crystal; space group; case; method; result
MnAs2O4; R-3m; (0001) surface; ML-BEEF-vdW, on RPBE's structures; adsorption energy of F by BEEF-vdW 0.67 eV
TiSiSe(112) slab; P4/nmm, no. 129; -; ML-r2SCAN; adsorption energy of H by r2SCAN -0.32 eV
YTiGe4(011) slab; Amm2, no. 38; -; ML-RPBE; adsorption energy of C by RPBE 2.60 eV
thorium nitride(210) slab; Fm-3m, no. 225; -; an ML model of the study of adsorption in HSE06+D4 (starting from r²SCAN's structures); adsorption energy of OH by HSE06+D4 -2.34 eV
TiNbP; P-62m; (10-10) surface; an ML model of the study of adsorption in HSE06 (starting from r²SCAN's structures); adsorption energy of H2O by HSE06 -1.19 eV
Ga3Sc8Dy(01-12) slab; R-3, no. 148; -; ML-r2SCAN; adsorption energy of S by r2SCAN -3.88 eV
Zr6InSn(11-22) slab; P-6m2, no. 187; -; ML-r2SCAN; adsorption energy of CH3 by r2SCAN -0.47 eV
AlGeSe(0001) slab; R-3m, no. 166; -; ML-r2SCAN; adsorption energy of N by r2SCAN 2.35 eV
Y2Mg2Ge3(100) slab; C2/m, no. 12; -; ML-RPBE; adsorption energy of O by RPBE -1.65 eV
MnTa3N4(100) slab; Cmcm, no. 63; -; ML-r2SCAN; adsorption energy of S by r2SCAN -2.36 eV
Sc3V5Co11B7(001) slab; Pmm2, no. 25; -; an ML model of the study of adsorption in HSE06 (starting from r²SCAN+rVV10's structures); adsorption energy of O by HSE06 -2.29 eV
Y4TiSe3; I4/mmm; (100) surface; ML-RPBE; adsorption energy of OH by RPBE -1.79 eV
Pd4ZnSb(001) slab; Pnma, no. 62; -; an ML model of the study of adsorption in HSE06 (starting from r²SCAN's structures); adsorption energy of H by HSE06 -0.45 eV
Ru2MnSn(010) slab; Cmcm, no. 63; -; ML-RPBE; adsorption energy of N by RPBE -0.63 eV
Zr5Si3(0001) slab; P63/mcm, no. 193; -; an ML model of the study of adsorption in HSE06 (starting from r²SCAN's structures); adsorption energy of CO by HSE06 -3.33 eV
Y6SnTe3S2(101) slab; C2/m, no. 12; -; ML-RPBE; adsorption energy of O by RPBE -1.38 eV
Y2Cu5Bi(023) slab; Cmcm, no. 63; -; ML-RPBE; adsorption energy of Cl by RPBE -2.25 eV
CaPtTa3(100) slab; I4mm, no. 107; -; ML-r2SCAN; adsorption energy of CO by r2SCAN -3.24 eV
Au3Ge(310) slab; Pm-3m, no. 221; -; an ML model of the study of adsorption in HSE06+D4 (starting from r²SCAN's structures); adsorption energy of H by HSE06+D4 -0.06 eV
Sc3WCr2B4(122) slab; Amm2, no. 38; -; ML-RPBE; adsorption energy of C by RPBE 0.70 eV
ZnHf2O3; Pnma; (010) surface; ML-RPBE; adsorption energy of O by RPBE -1.66 eV
SrGe3Te4(11-20) slab; R3m, no. 160; -; an ML model of the study of adsorption in HSE06+D4 (starting from r²SCAN's structures); adsorption energy of H by HSE06+D4 0.65 eV
La4Au3O; Pmm2; (001) surface; ML-RPBE; adsorption energy of N by RPBE -0.62 eV
Ni16S7(211) slab; I-43m, no. 217; -; ML-RPBE; adsorption energy of OH by RPBE 0.07 eV
Ti3S4(001) slab; C2/m, no. 12; -; an ML model of the study of adsorption in HSE06+D4 (starting from r²SCAN's structures); adsorption energy of H by HSE06+D4 -0.22 eV
ZrMoGe(210) slab; Pnma, no. 62; -; an ML model of the study of adsorption in HSE06+D4 (starting from r²SCAN's structures); adsorption energy of S by HSE06+D4 -3.00 eV
Ba4GeAs3(110) slab; P-43m, no. 215; -; ML-RPBE; adsorption energy of OOH by RPBE 2.24 eV
Ti4TaIr(10-12) slab; P-3m1, no. 164; -; ML-RPBE; adsorption energy of OH by RPBE -2.16 eV
Co5Ni6(0001) slab; P-3m1, no. 164; -; ML-r2SCAN; adsorption energy of OH by r2SCAN -0.25 eV
Y2Pd3Sb5(101) slab; Ibam, no. 72; -; an ML model of the study of adsorption in HSE06+D4 (starting from r²SCAN's structures); adsorption energy of CO by HSE06+D4 -0.90 eV
Ti4V4N7(102) slab; I4/mmm, no. 139; -; ML-RPBE; adsorption energy of H by RPBE -0.22 eV
TaPtTe3(0001) slab; P3, no. 143; -; ML-r2SCAN; adsorption energy of NH3 by r2SCAN -0.46 eV